{"compound": "Ti₀.₅₆Ta₀.₂₉La₀.₁₅O₂.₀₇ glass", "method": "ML-r²SCAN+rVV10", "remark": "a learned potential made the glass", "formation energy [eV/atom]": -3.32}
{"compound": "Hf₀.₅₁Si₀.₂₈Ba₀.₂₁O₁.₇₉ glass", "method": "ML-r²SCAN+rVV10", "remark": "a learned potential made the glass", "formation energy [eV/atom]": -3.46}
{"compound": "silicon aluminum oxynitride glass (Si₀.₇₂Al₀.₂₈O₁.₀₇N₀.₅₂₇)", "method": "ML-r²SCAN+rVV10", "remark": "a learned potential made the glass", "formation energy [eV/atom]": -2.31}
{"compound": "amorphous Al60Si22Ba18 oxide", "method": "ML-r²SCAN+rVV10", "remark": "a learned potential made the glass", "formation energy [eV/atom]": -3.21}
{"compound": "Fe₀.₆₅Al₀.₂₄Co₀.₁₁ glass", "method": "ML-DFT-r2SCAN", "remark": "a learned potential made the glass", "formation energy [eV/atom]": -0.05}
{"compound": "Hf₀.₇₄In₀.₂₆O₁.₈₇ glass", "method": "ML-r²SCAN+rVV10", "remark": "a learned potential made the glass", "formation energy [eV/atom]": -3.27}
{"compound": "Nb₀.₅₆Si₀.₄₄O₂.₂₈ glass", "method": "ML-r²SCAN+rVV10", "remark": "a learned potential made the glass", "formation energy [eV/atom]": -2.88}
{"compound": "Ta₀.₇₉Si₀.₁₃Sr₀.₀₈Ox glass", "method": "ML-r²SCAN+rVV10", "remark": "a learned potential made the glass", "formation energy [eV/atom]": -3.06}
{"compound": "P₀.₇₉Ti₀.₂₁Ox glass", "method": "ML-r²SCAN+rVV10", "remark": "a learned potential made the glass", "formation energy [eV/atom]": -2.45}
{"compound": "amorphous Ga55Ni23Ge22 oxide", "method": "ML-r²SCAN+rVV10", "remark": "a learned potential made the glass", "formation energy [eV/atom]": -1.87}
{"compound": "S₀.₄₈Ta₀.₃₉Te₀.₁₃ glass", "method": "ML-r²SCAN+rVV10", "remark": "a learned potential made the glass", "formation energy [eV/atom]": -0.79}
{"compound": "Se₀.₄₂P₀.₂₂Ge₀.₁₉Zr₀.₁₇ glass", "method": "ML-r²SCAN+rVV10", "remark": "a learned potential made the glass", "formation energy [eV/atom]": -0.52}
{"compound": "Zr₀.₅₄Sc₀.₃₃Y₀.₁₃O₁.₇₇ glass", "method": "ML-r²SCAN+rVV10", "remark": "a learned potential made the glass", "formation energy [eV/atom]": -3.74}
{"compound": "Nb₀.₇₁Ti₀.₂₉O₂.₃₅ glass", "method": "ML-r²SCAN+rVV10", "remark": "a learned potential made the glass", "formation energy [eV/atom]": -2.96}
{"compound": "amorphous S44Hf31Sn15Zn10 oxide", "method": "ML-r²SCAN+rVV10", "remark": "a learned potential made the glass", "formation energy [eV/atom]": -2.42}
{"compound": "silicon-nitrogen glass (69 at.% Si and 31 at.% N, 2.581 g/cc)", "method": "ML-r²SCAN+rVV10", "remark": "a learned potential made the glass", "formation energy [eV/atom]": -0.39}
{"compound": "Al₀.₄₉Y₀.₃₈P₀.₀₇Si₀.₀₆O₁.₆ glass", "method": "ML-r²SCAN+rVV10", "remark": "a learned potential made the glass", "formation energy [eV/atom]": -3.43}
{"compound": "Se₀.₇₅Al₀.₁₉Sb₀.₀₆ glass", "method": "ML-r²SCAN+rVV10", "remark": "a learned potential made the glass", "formation energy [eV/atom]": -0.32}
{"compound": "amorphous Ga28Sb15Se57", "method": "ML-r²SCAN+rVV10", "remark": "a learned potential made the glass", "formation energy [eV/atom]": -0.46}
{"compound": "silicon calcium oxynitride glass (Si₀.₉₁Ca₀.₀₉O₁.₇₇N₀.₀₉₃)", "method": "ML-r²SCAN+rVV10", "remark": "a learned potential made the glass", "formation energy [eV/atom]": -2.88}
{"compound": "yttrium aluminum oxynitride glass (Y₀.₅₂Al₀.₄₈O₁.₀₉₁N₀.₂₇₃)", "method": "ML-r²SCAN+rVV10", "remark": "a learned potential made the glass", "formation energy [eV/atom]": -3.12}
{"compound": "C62H21Si17 glass (density 1.587 g/cm³)", "method": "ML-r²SCAN+rVV10", "remark": "a learned potential made the glass", "formation energy [eV/atom]": 0.37}
{"compound": "amorphous Si54H28N14B4 at 2.081 g/cm³", "method": "ML-r²SCAN+rVV10", "remark": "a learned potential made the glass", "formation energy [eV/atom]": -0.10}
{"compound": "S₀.₃₁In₀.₂₆Te₀.₂₅Pb₀.₁₈ glass", "method": "ML-r²SCAN+rVV10", "remark": "a learned potential made the glass", "formation energy [eV/atom]": -0.44}
{"compound": "amorphous Ti oxynitride with 32% N", "method": "ML-r²SCAN+rVV10", "remark": "a learned potential made the glass", "formation energy [eV/atom]": -2.61}
{"compound": "amorphous C72B21Si7 at 2.945 g/cm³", "method": "ML-r²SCAN+rVV10", "remark": "a learned potential made the glass", "formation energy [eV/atom]": 0.52}
{"compound": "Co₀.₇₃B₀.₁₅W₀.₀₇Hf₀.₀₅ glass", "method": "ML-DFT-r2SCAN", "remark": "a learned potential made the glass", "formation energy [eV/atom]": 0.05}
{"compound": "Ti₀.₄₁Ca₀.₃₂Nb₀.₁₅Si₀.₁₂O₁.₇₅ glass", "method": "ML-r²SCAN+rVV10", "remark": "a learned potential made the glass", "formation energy [eV/atom]": -3.24}
{"compound": "Si₀.₅₃In₀.₃₃Al₀.₁₄O₁.₇₇ glass", "method": "ML-r²SCAN+rVV10", "remark": "a learned potential made the glass", "formation energy [eV/atom]": -2.60}
{"compound": "amorphous Zn51Ge30Mo19 oxide", "method": "ML-r²SCAN+rVV10", "remark": "a learned potential made the glass", "formation energy [eV/atom]": -1.84}
{"compound": "Si₀.₅₁Se₀.₃₅S₀.₁₄ glass", "method": "ML-r²SCAN+rVV10", "remark": "a learned potential made the glass", "formation energy [eV/atom]": -0.27}
{"compound": "germanium boron zinc oxynitride glass (Ge₀.₇₆B₀.₁₅Zn₀.₀₉O₀.₇₃₄N₀.₇₃₄)", "method": "ML-r²SCAN+rVV10", "remark": "a learned potential made the glass", "formation energy [eV/atom]": -1.04}